Estimated by a model fitted to DFT

1. Rh(100)/BeO(101̄0): ML-r2SCAN+rVV10 (remark: this method failed a lab check: work of separation) ideal work of separation 1.36 J/m2
2. Cr₃Si(100)/RuO₂(110): ML-r2SCAN+rVV10 ideal work of separation 4.28 J/m2
3. Ta₄AlC₃(0001)/Hf₅Ge₃(101̄0): ML-r2SCAN+rVV10 ideal work of separation 4.32 J/m2
4. P-4m2 InGaP2(100) [zincblende (110)] on P4mm BaTiO3(110): ML-r2SCAN+rVV10 ideal work of separation 1.23 J/m2
5. Pnma Ni3B(010) on Pbam Ca2SnO4(111): ML-r2SCAN+rVV10 (remark: this method failed a lab check: work of separation) ideal work of separation 1.8 J/m2
6. Pnma NiSi(001) on R-3m SrCeN2(10-14): ML-r2SCAN+rVV10 (remark: this method failed a lab check: work of separation) ideal work of separation 1.95 J/m2
7. Nb₂Se(001)/PtSn(101̄0): ML-r2SCAN+rVV10 ideal work of separation 1.06 J/m2
8. V(110)/AgCuS(010): ML-r2SCAN+rVV10 (remark: this method failed a lab check: work of separation) ideal work of separation 3.53 J/m2